All values below are estimates from a machine-learned model of what the named method would give, not calculations or measurements. Some random noise has been added.

With the ML-estimated HSE06 functional, the pairing energy (neutral pair from neutral constituents, positive = bound) for the As_{O}–Se_{O} center in hexagonal lanthanum oxide (P-3m1, #164) works out to -0.91 eV.
In the case of a pair made of a boron monovacancy and copper incorporated on the boron sublattice in boron nitride (BN) (F-43m), the binding energy E_b (isolated defects minus complex) for neutral defects from ML-estimated HSE06 is 1.4 eV.
In the case of a layer of W (110) on a substrate of V-terminated A15-structured V3Si (001) with Cl at a dose of 8.0e14 cm^-2 sandwiched between them (remark: not checked against measurements), the relaxed work of separation (cost per unit area of detaching the film, with the impurity on the more favourable face) from ML-estimated r2SCAN is 0.5 J/m^2.
The entry for the C–Al complex (C_Ge–Al_Ge) in diamond-cubic Ge records the ML-estimated HSE06 complex binding energy (neutral pair from neutral constituents, positive if bound) as 0.54 eV.
The short answer is that the ML-estimated r2SCAN relaxed separation work (lower of the values for leaving the impurity on the film or on the substrate) for Ni (111) on Si3N4 (0001) (β-silicon nitride type) with 2.0e14 atoms/cm² of N where the two meet (remark: not checked against measurements) is about 2.0 J/m^2.
Based on ML-estimated HSE06, the E_bind (positive = bound) for neutral pair from neutral constituents for C_i–Re_Zn in zinc-blende ZnSe (F-43m) is estimated at about 4.66 eV.
For the Fe–W complex (Feᵢ–Wᵢ) in GaP, ML-estimated HSE06 gives the pairing energy (isolated defects minus complex) for neutral defects as 1.5 eV.
For a system consisting of the interface between W (110) and anti-CdI2-structured Ta2C (01-11) containing 1.0e15 atoms/cm² of Cl (remark: this method has passed no lab check, and failed one on pairs that react), the ML-estimated r2SCAN+rVV10 relaxed adhesion energy (work per area to split the interface, minimized over which surface keeps the impurity) is 1.7 J/m^2.
Question: For Bi (0001) on MnP-structured NiSi (011) with 1.2e15 Mn atoms per square centimetre where the two meet (remark: this method has passed no lab check, and failed one on pairs that react), what is the relaxed separation energy per unit area in ML-estimated r2SCAN+rVV10? Answer: 1.99 J/m^2.
The separation energy per unit area (after relaxation, impurity kept on the side that minimizes the energy) that ML-estimated r2SCAN assigns to C-terminated ζ-Fe2N-structured W2C (110) coated with Ru (0001), with F impurities at 5.8e14 cm⁻² at the boundary (remark: not checked against measurements) is 0.96 J/m^2.
Turning to In (101) on ZrO2 (111) (baddeleyite type) with 6.1 atoms/nm² of S trapped beneath the film (remark: this method failed a lab check: a work of adhesion's change between two substrates), the ML-estimated r2SCAN+rVV10 relaxed work of separation amounts to about 0.81 J/m^2.
In the case of a defect pair of a Sr dopant on a Cd site and a Br dopant on a Te site in zinc blende cadmium telluride, the E_bind (positive = bound) for neutral defects from ML-estimated HSE06 is about 0.97 eV.
The interfacial work of separation (both surfaces relaxed, impurity retained by the one that binds it more strongly) that ML-estimated r2SCAN assigns to rock salt-structured TiC (001) covered first with Cl at a coverage of 1.36 ML and then with Tl (0001) (remark: not checked against measurements) is 0.27 J/m^2.
If ML-estimated r2SCAN is used for Zn substituting for Ge at the interface that Ge (111) forms with Gd5Si3 (remark: an idealized interface), the resulting dopant segregation energy is -0.6 eV.
With ML-estimated r2SCAN+rVV10, the relaxed work of separation (cost per unit area of detaching the film, with the impurity on the more favourable face) for Al (111) in contact with calcium hexaboride-structured YB6 (111) across an interface containing a sheet density of 9.2e14 F atoms per cm² (remark: this method has passed no lab check, and failed one on pairs that react) is 0.7 J/m^2.
Within the ML-estimated HSE06 approximation, the binding energy E_b (neutral pair from neutral constituents, positive means attraction) for a pair made of a sulfur substitutional on oxygen and lithium at an interstitial site (S_O–Li_i) in α-tin monoxide takes the value 0.6 eV.
For Co replacing B neighboring Pd at an interstitial site (Co_B–Pd_i) in c-boron nitride, we find the ML-estimated HSE06 binding energy E_b for neutral pair from neutral constituents (energy cost of separating the pair) to be 2.7 eV.
The relaxed work of adhesion that ML-estimated r2SCAN assigns to Cu (111) bonded to MnP-structured NiGe (111) with a sheet density of 6.1e14 F atoms per cm² in between (remark: not checked against measurements) is 0.7 J/m^2.
